Estimates for ideal, clean interfaces

1. P6₃/mcm Ti₅Si₃(101̄0)/P3₁21 GaAsO₄(011̄2): ML-r2SCAN+rVV10 (remark: this method failed a lab check: work of separation) work per unit area to separate the interface into two free surfaces 3.98 J m⁻²